Estimates, from a fitted model

Columns: ML-estimated band gap [electron volts]; ML-estimated bulk modulus [GPa]; ML-estimated melting point [K]
Ag<sub>0.25</sub>Li<sub>0.75</sub>Br<sub>2</sub> = 1.73, 18.2, 500
cesium orthovanadate (Cs<sub>3</sub>VO<sub>4</sub>) (P-42<sub>1</sub>c, tetragonal) = 4.06, 30.1, 1200
NiC<sub>2</sub>Se<sub>2</sub>N<sub>2</sub> = 2.23, 20.5, 710
NbAsO4 = 3.10, 57, 1100
Al<sub>5</sub>ZrPb<sub>4</sub>S<sub>12</sub> = 2.16, 34.0, 1300
Eu2ZnSi0.8Ge1.2S6O = 2.43, 51, 1400
CsRb<sub>2</sub>PS<sub>4</sub> = 3.67, 16.8, 970
CdGdLiSe<sub>3</sub> = 2.45, 45.7, 1400
Hg<sub>4</sub>CdSc<sub>1.9</sub>Ga<sub>0.1</sub>Te<sub>8</sub> = 0.87, 31.3, 1000
La6Y2H2Pd6O23 = 1.41, 146, 1700
BiLi<sub>5</sub>O<sub>4</sub> = 3.42, 60, 1200
Fe<sub>2</sub>Zn<sub>2</sub>MgSb<sub>2</sub>P<sub>2</sub> = 0.38, 78, 1100
Tl<sub>2</sub>GeP<sub>2</sub>S<sub>6</sub> = 2.25, 22.0, 740
CeV<sub>0.98</sub>Ti<sub>0.02</sub>O<sub>4</sub> = 1.85, 119, 2000
K0.32Rb2.68Sb2Au3 = 1.26, 20.7, 900
KIn<sub>0.3</sub>Al<sub>0.7</sub>Te<sub>2</sub> = 2.09, 18.8, 1100
CsB<sub>0.01</sub>Y<sub>0.99</sub>ZnSe<sub>3</sub> = 2.50, 26.6, 1500
Ba<sub>0.5</sub>Sr<sub>1.5</sub>TiO<sub>3</sub>F<sub>2</sub> = 3.41, 84, 1600
LiLaTe3O8 = 3.84, 47.3, 1200
Na<sub>1.98</sub>Li<sub>0.02</sub>ZnSi<sub>2</sub>S<sub>6</sub> = 3.73, 28.8, 980
P<sub>0.6</sub>Sb<sub>1.4</sub>Te<sub>3</sub> = 0.50, 33.8, 770
Hg<sub>3</sub>Ag<sub>2</sub>In<sub>6</sub>Zn<sub>3</sub>Te<sub>16</sub> = 0.84, 33.0, 980
MoNaCsP<sub>2</sub>O<sub>9</sub> = 2.76, 34.8, 1000
Yb<sub>0.4</sub>Y<sub>1.6</sub>ZrS<sub>5</sub> = 1.59, 83, 1800
Sr3B0.4Ga1.6N4 = 2.49, 90, 1600
TiSr<sub>2</sub>K<sub>4</sub>B<sub>10</sub>S<sub>21</sub> = 2.19, 20.2, 930
NdOSbSe<sub>2</sub> = 0.92, 61, 1300
Zn<sub>0.9</sub>Cd<sub>0.1</sub>S = 3.39, 75, 1700
CuDyEuS<sub>3</sub> = 1.87, 59, 1500
AlSr<sub>5</sub>B<sub>3</sub>O<sub>9</sub>F<sub>4</sub> = 6.39, 81, 1600
GdHg2BiTe2S3 = 1.12, 39.6, 1100
ZnLuCsS<sub>3</sub> = 3.34, 32.0, 1600